Machine-learning estimates, not calculations

Within ML-predicted HSE06, the first-neighbour pair formed by a single C interstitial and the Nb_Ga substitutional defect in monoclinic Ga2O3 is found to have a fixed-charge binding energy for Nb_Ga(+2) + C_i(+2) → Nb_Ga–C_i(+4) of -1.35 eV.

Cl occupying one O site with Ga at a site normally held by O as its nearest neighbour in α-Al2O3 (R-3c) was studied in ML-estimated HSE06, where its binding energy (positive if they attract) (Cl_O(+1) + Ga_O(+3) → Cl_O–Ga_O(+4)) equals -0.46 eV.

The nearest-neighbour pair of Mn on the Ge sublattice and B at a site normally held by Ge in diamond-cubic Ge (Fd-3m) was studied in ML-predicted HSE06, where its pair binding energy at total charge -1 equals 0.13 eV.

A complex of the Cl interstitial and N on the O sublattice at nearest-neighbour separation in wurtzite ZnO (P63mc) was studied in surrogate HSE06 (remark: shallow levels aren't counted), where its +1/0 charge-state transition energy above the VBM equals 0.71 eV.

A complex of substitutional Cd on the In sublattice and Mn in place of one In atom in bixbyite In2O3 (Ia-3) was studied in ML-predicted HSE06, where its energy gain upon Cd_In(0) + Mn_In(+2) → Cd_In–Mn_In(+2) equals 0.46 eV.

Within surrogate HSE06, gallium in place of one aluminum atom next to the aluminum vacancy in rhombohedral LaAlO3 is found to have an equilibrium binding energy at the conduction band's bottom of -0.01 eV.

Ge_Zn with a neighbouring V_Zn with charge 0 in ZnSe (F-43m) (zinc-blende) was studied in ML-r2SCAN, where its migration energy equals 1.74 eV.

An extra, interstitial Si atom beside a Hf_Si substitution in silicon was studied in surrogate HSE06, where its complex binding energy for total charge +2 equals 0.76 eV.

Within ML-estimated HSE06, a nearest-neighbor pair of a vacancy on the In site and Ti at a Zn site in crystalline InGaZnO4, with Ga and Zn ordered in rows is found to have a binding energy (attraction positive) for Ti_Zn(+2) + v_In(-2) → Ti_Zn–v_In(0) of 1.65 eV.

The Zn interstitial in the +2 charge state in diamond was studied in estimated r2SCAN, where its kinetic barrier to long-range diffusion equals 1.31 eV.

The Be_Ti substitutional defect immediately neighbouring a vacant Ti site in anatase (TiO2) was studied in ML-estimated HSE06 (remark: shallow levels aren't counted), where its transition level above valence band (0/-2) equals 1.45 eV.

Within surrogate HSE06, interstitial Na beside B in place of one Al atom in wurtzite AlN (P63mc) is found to have an energy released by the reaction B_Al(+1) + Na_i(+1) → B_Al–Na_i(+2) of 0.04 eV.